# ML estimates

| formula | space group | case | method | surface energy [J/m2] |
|---|---|---|---|---|
| Pd₉AgBi₂ | P4/mmm | (103) surface plane | ML-r²SCAN | 1.24 |
| CePt2Zn3 | Pbcm | (100) surface | ML-r²SCAN | 1.23 |
| MgMoC₂ | P6₃/mmc | (202̄3) surface plane | ML-r²SCAN | 1.69 |
| Sc₂AsSe | Pmmn | (101) surface plane | ML-r²SCAN | 0.86 |
| Bi2Te2S | R3m | (11-26) surface | ML-r²SCAN | 0.31 |
| ZrGa₂Al | I4̄m2 | (211) surface plane | ML-r²SCAN | 1.54 |
| MnCu₃ | I4/mmm | (116) surface plane | ML-r²SCAN | 1.67 |
| Mg₃Sn₂S₇ | I4/mmm | (100) surface plane | ML-r²SCAN | 0.35 |